Task: estimate the ML-DFT-PBEsol result for the (11-24) surface of BaCuC (P63/mmc).
Answer: work function φ 2.3 eV